crystal, space group, functional, CIELAB lightness L*
Y3Mg2RuIr2Fe, P4mm, ML-r2SCAN meta-GGA, 79.0